Estimates for ideal, clean interfaces

CuAlS2(101)/ZnGeP2(101) by ML-r2SCAN+rVV10 => work of separation 1.34 J/m²
Ca(111) on SnO(001) (litharge structure) by ML-r2SCAN+rVV10 (remark: this method failed a lab check: a work of adhesion's change between two substrates) => work of separation 0.61 J/m²
AlGaN2(010) [wurtzite (10-10)]/B6P(01-12) by ML-r2SCAN+rVV10 => work of separation 3.49 J/m²
K2S3(010)/ZnSiN2(010) by ML-r2SCAN+rVV10 => work of separation 0.84 J/m²
P63/mmc Zr(0001) on Fd-3m LaMg2(100) by ML-r2SCAN+rVV10 => work of separation 2.31 J/m²
Pnma NiSi(001) on Im-3m Li(110) by ML-r2SCAN+rVV10 => work of separation 2.48 J/m²
Pm-3m Na3OCl(110) on P-3m1 SrMg2N2(0001) by ML-r2SCAN+rVV10 => work of separation 0.72 J/m²
FeAl6(001)/V3S(101) by ML-r2SCAN+rVV10 => work of separation 3.14 J/m²
Pm-3m HfIr3(111) on P63/mmc RhTe(10-10) by ML-r2SCAN+rVV10 => work of separation 2.72 J/m²
FeB(001)/BaPd(010) by ML-r2SCAN+rVV10 => work of separation 1.29 J/m²
P-3m1 Sc2C(01-11) on P63/mmc Zr(0001) by ML-r2SCAN+rVV10 => work of separation 2.67 J/m²
Cmmm Ta5B6(010) on P-3m1 Ta2C(0001) by ML-r2SCAN+rVV10 => work of separation 6.4 J/m²
I4/mcm Ni2B(110) on F-43m InP(111)A by ML-r2SCAN+rVV10 (remark: this method failed a lab check: work of separation) => work of separation 2.86 J/m²
film of Zn(0001) on LiYF4(112) by ML-r2SCAN+rVV10 (remark: this method failed a lab check: a work of adhesion's change between two substrates) => work of separation 0.27 J/m²
film of Al(001) on WO2(111) by ML-r2SCAN+rVV10 (remark: this method has passed no lab check, and failed one on pairs that react) => work of separation 1.91 J/m²
ZnGeN2(010)/SrTa2O6(100) by ML-r2SCAN+rVV10 => work of separation 0.99 J/m²
CoSi2(111)/Mn2Au(001) by ML-r2SCAN+rVV10 => work of separation 3.33 J/m²
Ni(100)/K2PdCl6(100) by ML-r2SCAN+rVV10 (remark: this method failed a lab check: work of separation) => work of separation 0.7 J/m²
Si(110)/Au2O3(110) by ML-r2SCAN+rVV10 => work of separation 4.88 J/m²
Ba3As14(010)/monoclinic HfO2(10-1) by ML-r2SCAN+rVV10 => work of separation 0.82 J/m²
Fe(111)/Ni3Se2(10-11) by ML-r2SCAN+rVV10 => work of separation 2.11 J/m²
CaI2(0001)/MgF2(110) by ML-r2SCAN+rVV10 => work of separation 0.19 J/m²
Cd(0001) on Li3PO4(110) (lithiophosphate structure) by ML-r2SCAN+rVV10 (remark: this method failed a lab check: a work of adhesion's change between two substrates) => work of separation 0.36 J/m²
LaCu2(10-10)/TiRe(110) by ML-r2SCAN+rVV10 => work of separation 3.69 J/m²